{"formula": "rhombohedral B (10-11)/tetragonal BaSe3 (100) junction", "xc": "ML-r2SCAN+rVV10 with HSE06 band edges", "valence offset (film less substrate) [eV]": 0.60}
{"formula": "cubic C (110)/hexagonal GaN (11-20) junction", "xc": "ML-r2SCAN+rVV10 with HSE06 band edges", "valence offset (film less substrate) [eV]": 1.08}
{"formula": "cubic ZnSe (110)/hexagonal CuI (10-10) junction", "xc": "ML-r2SCAN+rVV10 with HSE06 band edges", "valence offset (film less substrate) [eV]": -0.82}
{"formula": "cubic HfO2 (110)/monoclinic SrSiO3 (100) junction, coincidence cell 2", "xc": "ML-r2SCAN+rVV10 with HSE06 band edges", "valence offset (film less substrate) [eV]": 1.04}
{"formula": "cubic PbSe (100)/t-HfO2 (001) junction", "xc": "ML-r2SCAN+rVV10 with HSE06 band edges", "valence offset (film less substrate) [eV]": 3.98}
{"formula": "trigonal MgI2 (01-11)/monoclinic V2O5 (001) junction", "xc": "ML-r2SCAN+rVV10 with HSE06 band edges", "valence offset (film less substrate) [eV]": 2.38}
{"formula": "cubic PbSe (110)/cubic GaAs (110) junction", "xc": "ML-r2SCAN+rVV10 with HSE06 band edges", "valence offset (film less substrate) [eV]": -0.14}
{"formula": "orthorhombic RuSb2 (010)/tetragonal BaCu2O2 (112) junction", "xc": "ML-r2SCAN+rVV10 with HSE06 band edges", "valence offset (film less substrate) [eV]": 0.81}
{"formula": "orthorhombic MgTi2O5 (110)/cubic SrN2O6 (111) junction", "xc": "ML-r2SCAN+rVV10 with HSE06 band edges", "valence offset (film less substrate) [eV]": 1.52}
{"formula": "tetragonal Sr3Ti2O7 (001)/tetragonal BaMoO4 (101) junction", "xc": "ML-r2SCAN+rVV10 with HSE06 band edges", "valence offset (film less substrate) [eV]": 2.00}
{"formula": "P63/mmc BN(0001) on F-43m GaN(110)", "xc": "ML-r2SCAN+rVV10 with HSE06 band edges", "valence offset (film less substrate) [eV]": -0.15}
{"formula": "P4/nmm LaSF(001) on Fd-3m Ge(111), fit 2", "xc": "ML-r2SCAN+rVV10 with HSE06 band edges", "valence offset (film less substrate) [eV]": -2.50}
{"formula": "cubic BaS (100)/6H SiC (0001)B junction", "xc": "ML-r2SCAN+rVV10 with HSE06 band edges", "valence offset (film less substrate) [eV]": -1.02}
{"formula": "B1 LiF (100)/chalcopyrite AgAlTe2 (101) junction", "xc": "ML-r2SCAN+rVV10 with HSE06 band edges", "valence offset (film less substrate) [eV]": -5.28}
{"formula": "orthorhombic Ge2ON2 (100)/rhombohedral Sb2Te3 (0001) junction", "xc": "ML-r2SCAN+rVV10 with HSE06 band edges", "valence offset (film less substrate) [eV]": -2.78}
{"formula": "rhombohedral YOF (0001)/cubic GaAs (111)B junction", "xc": "ML-r2SCAN+rVV10 with HSE06 band edges", "valence offset (film less substrate) [eV]": -3.22}
{"formula": "I-42d AgAlTe2(110) on Pnma SrCaGe(001)", "xc": "ML-r2SCAN+rVV10 with HSE06 band edges", "valence offset (film less substrate) [eV]": -1.05}
{"formula": "R-3m NaHoS2(10-14) on Pn-3m Cu2O(110)", "xc": "ML-r2SCAN+rVV10 with HSE06 band edges", "remark": "4f levels left out", "valence offset (film less substrate) [eV]": -0.91}
{"formula": "tetragonal MgF2 (100)/cation-ordered rock-salt Li3NbO4 (100) junction", "xc": "ML-r2SCAN+rVV10 with HSE06 band edges", "valence offset (film less substrate) [eV]": -2.92}
{"formula": "trigonal CaCd2Sb2 (0001)/tetragonal AlInAs2 (100) [zincblende (110)] junction", "xc": "ML-r2SCAN+rVV10 with HSE06 band edges", "valence offset (film less substrate) [eV]": 0.66}
{"formula": "hexagonal ZnS (10-10)/cubic CdTe (110) junction", "xc": "ML-r2SCAN+rVV10 with HSE06 band edges", "valence offset (film less substrate) [eV]": -0.97}
{"formula": "P-4m2 AlGaAs2(100) [zincblende (110)] on Pm-3m BaSnO3(100)", "xc": "ML-r2SCAN+rVV10 with HSE06 band edges", "valence offset (film less substrate) [eV]": 2.62}
{"formula": "trigonal MgCl2 (0001)/orthorhombic BaAu2P4 (001) junction", "xc": "ML-r2SCAN+rVV10 with HSE06 band edges", "valence offset (film less substrate) [eV]": -4.16}
{"formula": "tetragonal GeO2 (100)/tetragonal CuGaS2 (101) junction", "xc": "ML-r2SCAN+rVV10 with HSE06 band edges", "valence offset (film less substrate) [eV]": -3.13}